Approximate values from a learned model (not first-principles results):

formula  symmetry  method  hole effective mass [m_0]
Ca5Mg10As9Br3O36  P63/m  ML-r²SCAN  7